README: all listed values are machine-learned estimates of what the stated method would give and should not be cited as calculations or measurements. Some random noise has been added.

What does surrogate DFT-HSE06 give for the defect-pair binding energy of the nickel adatom and silicon at a site normally held by Mo side by side in ML MoS$_2$ (remark: all defects neutral)? about 3.4 eV.
Density functional theory with surrogate DFT-HSE06 puts the binding energy (positive if they attract) (between neutral defects) for interstitial O next to interstitial Pt in ZnTe (F-43m) at about 1.7 eV.
Turning to As replacing O neighboring the C interstitial in tetragonal SnO, the surrogate DFT-HSE06 E_bind for neutral pair from neutral constituents (energy released on pairing) amounts to 1.1 eV.
For C on O's site next to interstitial Pd in rutile TiO2 (P42/mnm), surrogate DFT-HSE06 gives the binding energy (positive if they attract) (between neutral defects) as 2.6 eV.
What does surrogate DFT-HSE06 give for the E_b for neutral defects (isolated defects minus complex) of a cobalt interstitial adjacent to a vanadium interstitial in zircon (ZrSiO4)? about 1.0 eV.
At the surrogate DFT-HSE06 level, the pairing energy (neutral defects, energy cost of separating the pair) for Pt on In's site next to interstitial C in CuAu-I ordered InGaAs2 (P-4m2, an ordered alloy) is 1.2 eV.
Going by surrogate DFT-HSE06, the E_bind (neutral pair from neutral constituents, energy released on pairing) for a bismuth-for-yttrium substitution neighboring sodium in an interstitial position (Bi_Y–Na_i) in C-type O3Y2 should be about 0.75 eV.
Checked the surrogate DFT-HSE06 binding energy (neutral defects, positive means attraction) for the Pt_Si–Mn_Si center in beta-Si3N4 and got 2.1 eV.
We consider the S interstitial next to Cu on the W site (Sᵢ–Cu(W)) in 2H-tungsten diselenide, for which the surrogate DFT-HSE06 Eb for neutral defects (isolated defects minus complex) is 1.3 eV.
Q: What is the surrogate DFT-HSE06 complex binding energy (positive if bound) for neutral defects for a defect pair of a substitutional hydrogen impurity at the oxygen site and the vanadium interstitial in cubic Y₂O₃? A: 1.8 eV.
Note that the surrogate DFT-HSE06 association energy (neutral pair from neutral constituents, positive if bound) for the niobium–hydrogen complex (NbN–HO) in Si2N2O (disilicon dinitride oxide) (Cmc2_1, orthorhombic) is 0.6 eV.
The entry for ML WSe$_2$ in which a single Se vacancy has captured one boron atom adsorbed on the sheet records the surrogate DFT-HSE06 neutral-state binding energy as about 3.7 eV.
Note on the carbon-on-Te substitution and an adsorbed palladium atom side by side in ML MoTe$_2$ (remark: all defects neutral): pair binding energy with surrogate DFT-HSE06 is 1.4 eV.
For a pair made of C incorporated on the S sublattice and Nb incorporated on the W sublattice in 2H-WS$_{2}$, the surrogate DFT-HSE06 association energy (positive = bound) for neutral defects is 0.22 eV.
Surrogate DFT-HSE06 | a defect pair of a Cr-on-Ti substitution and Hf in an interstitial position in rutile TiO2 | binding energy (positive if they attract) (between neutral defects) | 2.5 eV
